Rough figures, taken from calculations and perturbed at random

monoclinic HfO2, Mg_Hf-Nb_Hf pair by approximate HSE06 → ε(-1/-2) above the valence band maximum 4.13 eV